Surrogate-model predictions

crystal  theory  remark  result
film of titanium disilicide (010) (Fddd) on vanadium (110)  ML-estimated r2SCAN+rVV10  -  ideal work of separation (W_sep) 4.6 J/m2
film of niobium digermanide (10-10) on YPd3 (100)  ML-estimated r2SCAN+rVV10  -  ideal work of separation (W_sep) 3.2 J/m2
I4/mcm Zr2Ni(101) on Pm-3n W(110)  ML-estimated r2SCAN+rVV10  -  ideal work of separation (W_sep) 4.6 J/m2
film of cadmium oxide (100) on potassium tetrachloropalladate(II) (001)  ML-estimated r2SCAN+rVV10  -  ideal work of separation (W_sep) 0.2 J/m2
C2/m TaAs2(20-1) on Fm-3m SrCl2(110)  ML-estimated r2SCAN+rVV10  this method failed a lab check: work of separation  ideal work of separation (W_sep) 0.5 J/m2
film of barium trisulfide (100) on germanium (111)  ML-estimated r2SCAN+rVV10  -  ideal work of separation (W_sep) 1.2 J/m2
film of titanium dioxide (112) (I41/amd) on Bi2Te2S (0001)  ML-estimated r2SCAN+rVV10  -  ideal work of separation (W_sep) 0.2 J/m2
thallium (0001)/FeSi-type cobalt monosilicide (110) interface  ML-estimated r2SCAN+rVV10  this method has passed no lab check, and failed one on pairs that react  separation work 1.3 J/m2
film of tantalum (110) on tantalum phosphide (103)  ML-estimated r2SCAN+rVV10  -  ideal work of separation (W_sep) 4.4 J/m2
film of niobium (111) on Zr5Ge3 (0001)  ML-estimated r2SCAN+rVV10  -  ideal work of separation (W_sep) 4.2 J/m2
P-62m TaN(10-10) on I4/m Zr5Te4(110)  ML-estimated r2SCAN+rVV10  -  ideal work of separation (W_sep) 2.2 J/m2
film of ZrMo2 (111) on lithium sulfide (111)  ML-estimated r2SCAN+rVV10  this method failed a lab check: work of separation  ideal work of separation (W_sep) 1.2 J/m2
Pmn21 Cu2CdSiSe4(110) on P-3m1 SrZn2As2(10-11)  ML-estimated r2SCAN+rVV10  -  ideal work of separation (W_sep) 0.4 J/m2
film of yttrium diboride (10-11) on rhombohedral alumina (0001)  ML-estimated r2SCAN+rVV10  this method failed a lab check: work of separation  ideal work of separation (W_sep) 1.9 J/m2
film of cesium lead fluoride (110) on scandium vanadate (101)  ML-estimated r2SCAN+rVV10  -  ideal work of separation (W_sep) 0.7 J/m2
Fd-3m C(110) on Fm-3m NaBr(110)  ML-estimated r2SCAN+rVV10  -  ideal work of separation (W_sep) 0.4 J/m2